| Formula | Symmetry | System | Theory | Remark | Result |
|---|---|---|---|---|---|
| Hf5Rh2In4 | Pbam | In and Rh on each other's sites, charge: 0 | ML-r²SCAN | - | swap energy ΔE_swap for two nearby atoms 1.73 eV |
| BaCu3FeO7Tl | P-42m, No. 111 | - | ML-r2SCAN+U | - | hole effective mass mp* 1.61 m₀ |
| Ca4H2O7Si2 | P2_1/c, No. 14 | nitrogen on the oxygen site (NO) | ML-r2SCAN with HSE06 band edges | further charges may be stable | (0/−) thermodynamic transition level above the valence band edge 2.19 eV |
| (SiO2)0.765(La2O3)0.216(Al2O3)0.019 glass | - | - | ML-r2SCAN with HSE06's shift | a learned potential made the glass; this method failed a lab check | estimated band gap energy by the Tauc method 6.50 eV |
| As2Rh5 | P4/mmm, No. 123 | - | ML-r2SCAN+rVV10 | - | modulus of rigidity 83 GPa |
| As5GeIn3Zn | P2_1, No. 4 | - | ML-HSE06 with spin-orbit coupling where it matters, over all directions | - | electron effective mass 0.053 m₀ |
| Ga4Pt4Sr3 | Immm, No. 71 | - | ML-r²SCAN | - | intraband plasma frequency 3.91 eV |
| Fe2O6RhSc (20-1) surface | P2_1/m, No. 11 | - | ML-r²SCAN | - | E_surf 1.32 J/m^2 |